However they are worded, all statements below give machine-learned estimates of the named method's results, not calculations or measurements. Some random noise has been added.

ML-r2SCAN+rVV10 interfacial work of separation (both surfaces relaxed, impurity retained by the one that binds it more strongly) for K(110) on Ta-ended tungsten carbide-type TaN(0001) with S at 12.6 atoms per nm² between them (remark: this method has passed no lab check, and failed one on pairs that react): 1.2 J/m2.
Within ML-r2SCAN, the work of separation for a layer of Sb(0001) on a substrate of KMgF3(110) (cubic perovskite structure) with 3.8 atoms of O per square nanometre sandwiched between them (remark: not checked against measurements) comes to 0.3 J/m2.
The ML-r2SCAN+rVV10 film-substrate work of separation (including relaxation, with the impurity remaining on the surface where it is more stable) for a film of Bi(0001) on A-type sesquioxide-type La2O3(0001) with a sheet density of 8.3e14 Cl atoms per cm² at the interface (remark: this method failed a lab check: a work of adhesion's change between two substrates) is 0.9 J/m2.
If ML-r2SCAN+rVV10 is used for Pt(001) deposited over O at 0.29 monolayer coverage on GaPO4(01-12) (berlinite structure) (remark: this method failed a lab check: a work of adhesion's change between two substrates), the resulting relaxed work of separation is 0.8 J/m2.
Within the ML-r2SCAN+rVV10 approximation, the interfacial work of separation for the Ni(111)/zircon-type HfSiO4(100) interface after the addition of Cl at an areal density of 5.1 nm^-2 (remark: this method failed a lab check: a work of adhesion's change between two substrates) takes the value 0.52 J/m2.
In ML-r2SCAN, the interfacial work of separation (both surfaces relaxed, impurity retained by the one that binds it more strongly) associated with Sn(100) deposited over 9.2 atoms of F per square nanometre on β-gallia-type Al2O3(100) (remark: not checked against measurements) is 0.5 J/m2.
ML-r2SCAN puts the relaxed interfacial work of separation for the Sn(100)/Mo2N(101) (anti-anatase structure) interface after the addition of 3.9e14 atoms/cm² of F (remark: not checked against measurements) at about 1.0 J/m2.
The short answer is that the ML-r2SCAN+rVV10 work of separation for β-silicon nitride-type Si3N4(10-10) coated with Pd(111), with 4.5 B atoms per square nanometre at the boundary (remark: this method failed its lab check) is 3.4 J/m2.
For the Au(001)/IrSi(011) (MnP structure) interface with 4.3 atoms/nm² of C (remark: this method has passed no lab check, and failed one on pairs that react), we find the ML-r2SCAN+rVV10 work of adhesion (energy per area to part the interface into relaxed surfaces, leaving the impurity where the energy is lower) to be 2.0 J/m2.
Note that the ML-r2SCAN+rVV10 work of adhesion (energy per area to part the interface into relaxed surfaces, leaving the impurity where the energy is lower) for CuAu(101) bonded to B-ended aluminium diboride-type NbB2(0001) with Si at 12.0 atoms per nm² in between (remark: this method has passed no lab check, and failed one on pairs that react) is 2.2 J/m2.
For the Au(111)/SrMoO4(001) (scheelite structure) junction incorporating 9.5 F atoms per square nanometre (remark: this method failed a lab check: a work of adhesion's change between two substrates), the work of separation after relaxation expected from ML-r2SCAN+rVV10 is 0.9 J/m².
Going by ML-r2SCAN+rVV10, the relaxed interfacial work of separation for Ni(111) deposited over O at a coverage of 0.18 ML on orthorhombic perovskite-type LaInO3(100) (remark: this method failed a lab check: a work of adhesion's change between two substrates) should be about 1.8 J/m2.
Going by ML-r2SCAN+rVV10, the work of separation (relaxed separated slabs minus the joined interface, per unit area, with the impurity on its preferred side) for the Au(111)-on-FeB-type TiSi(001) interface carrying Al impurities at 1.3e15 cm⁻² (remark: this method has passed no lab check, and failed one on pairs that react) should be 2.2 J/m².
